Rough figures, taken from calculations and perturbed at random

Task: estimate the approximate HSE06 hybrid DFT result for the H–O complex (H_i–O_C) in zinc-blende SiC.
Answer: binding energy (neutral defects, energy released on pairing) 2.42 eV

Q: What does approximate HSE06 hybrid DFT give for the La–C complex (LaHf–CO) in baddeleyite-type HfO2?
A: The binding energy ((C_O-La_Hf)²⁻ formed from C_O⁻ + La_Hf⁻, energy released on pairing) is 0.03 eV.

Task: estimate the approximate HSE06 hybrid DFT result for the In–Ca complex (InGa–CaGa) in wurtzite GaN (P6_3mc, #186).
Answer: binding energy ((Ca_Ga-In_Ga)⁺ formed from Ca_Ga⁺ + In_Ga⁰, energy released on pairing) 0.1 eV

Task: estimate the approximate HSE06 hybrid DFT result for the H–Si complex (H_i–Si_Ga) in zinc-blende GaAs (F-43m, #216).
Answer: binding energy ((Si_Ga-H_i)⁰ formed from Si_Ga⁺ + H_i⁻, energy released on pairing) 1.38 eV

Task: estimate the approximate HSE06 hybrid DFT result for the H–C complex (H_i–C_Ge) in diamond-cubic Ge (Fd-3m, #227).
Answer: binding energy ((C_Ge-H_i)⁰ formed from C_Ge⁰ + H_i⁰, energy released on pairing) 1.85 eV

Q: What does approximate HSE06 hybrid DFT give for the Mg–Be complex (MgAl–BeAl) in wurtzite AlN?
A: The binding energy (neutral defects, energy released on pairing) is 0.05 eV.

Q: What does approximate HSE06 hybrid DFT give for the vacancy–Al complex (VO–AlZr) in HfZrO4 (Pc, #7) (ordered mixed crystal)?
A: The binding energy ((Al_Zr-V_O)⁻ formed from Al_Zr⁻ + V_O⁰, energy released on pairing) is 0.28 eV.

Task: estimate the approximate HSE06 hybrid DFT result for Ca on Al's site next to Si on Al's site in α-Al2O3 (R-3c).
Answer: binding energy ((Ca_Al-Si_Al)²⁻ formed from Ca_Al⁻ + Si_Al⁻, energy released on pairing) 0.23 eV

Task: estimate the approximate HSE06 hybrid DFT result for the vacancy–Hf complex (VO–HfY) in bixbyite Y2O3.
Answer: binding energy ((Hf_Y-V_O)⁺ formed from Hf_Y⁺ + V_O⁰, energy released on pairing) 0.24 eV

Q: What does approximate HSE06 hybrid DFT give for N on O's site next to Ti on In's site in bixbyite In2O3 (Ia-3) (remark: N_O–Ti_In(+5) may not be converged)?
A: The binding energy ((N_O-Ti_In)⁵⁺ formed from N_O⁴⁺ + Ti_In⁺, energy released on pairing) is -1.07 eV.

Task: estimate the approximate HSE06 hybrid DFT result for the Ge–Ga complex (GeSi–GaSi) in α-quartz SiO2 (P3_221, #154).
Answer: binding energy ((Ga_Si-Ge_Si)⁻ formed from Ga_Si⁻ + Ge_Si⁰, energy released on pairing) 0.06 eV